Provenance: each value below was estimated by a machine-learned model emulating the named method, and none was calculated or measured. Some random noise has been added.

Estimated work of separation for the Cr(110)/N-terminated Ti3AlN(001) stack with an amount of O equivalent to 3/4 ML between the layers (remark: not checked against measurements) (ML-r²SCAN): about 2.72 J m⁻².
What does ML-HSE06 give for the complex binding energy (neutral defects, positive if bound) of the platinum–barium complex (Pt_Si–Ba_Si) in Si (elemental silicon)? 1.1 eV.
Checked the ML-r²SCAN best-site segregation energy for a single Te atom replacing Ge at the interface that Ge(100) forms with amorphous Zr0.2Ti0.8O2 (remark: an idealized interface; a learned potential made the glass) and got about -1.28 eV.
Note that the ML-HSE06 binding energy (positive if they attract) (between neutral defects) for a pair made of an interstitial manganese atom and germanium-site copper in zinc-blende Si0.5Ge0.5 (an ordered alloy) is about 1.7 eV.
For the Zr3In/Si(100) heterointerface hosting an extra vanadium atom between lattice sites (remark: an idealized interface), we find the ML-r²SCAN interfacial segregation energy to be -2.3 eV.
With the ML-r²SCAN functional, the relaxed adhesion energy (work per area to split the interface, minimized over which surface keeps the impurity) for Fe(110) bonded to NiGe(011) with S at a coverage of 0.11 ML in between (remark: not checked against measurements) works out to 2.38 J m⁻².
Evaluating the binding energy Eb (neutral pair from neutral constituents, energy cost of separating the pair) for Ta on Ge's site next to interstitial Li in zinc-blende SiGe (F-43m, an ordered alloy) with ML-HSE06 gives 0.89 eV.
This section concerns a substitutional Al atom at the buried interface of WGe2-covered Si(100) (remark: an idealized interface), whose segregation energy (minimum dopant energy over interface sites minus its energy within the semiconductor) in ML-r²SCAN is -0.9 eV.
Within the ML-r²SCAN approximation, the dopant segregation energy (best interface site relative to the semiconductor interior, negative if the interface is preferred) for a substitutional Mg atom at an interface site in the Au (fcc)/SiGe(100) stack (remark: an idealized interface) takes the value -1.6 eV.
Applied to the TiN(001)-on-VB(101) interface carrying 11.8 atoms of Cl per square nanometre (remark: not checked against measurements), ML-r²SCAN gives the separation energy per unit area (after relaxation, impurity kept on the side that minimizes the energy) as 0.9 J m⁻².
According to ML-HSE06, the total binding energy for a cluster of one S and two B substituted next to a vacancy in Si-I (remark: all defects neutral) equals 3.8 eV.
Note on Fe(110) on B-terminated TiB2(0001) with C impurities at 3.2e14 cm⁻² between them (remark: not checked against measurements): separation energy per unit area (after relaxation, impurity kept on the side that minimizes the energy) with ML-r²SCAN is about 4.9 J m⁻².
For reference, the ML-r2SCAN+rVV10 work of separation for W(110) on α-cristobalite-type SiO2(101) with 9.8 S atoms per square nanometre where the two meet (remark: this method failed a lab check: a work of adhesion's change between two substrates) is 0.4 J m⁻².
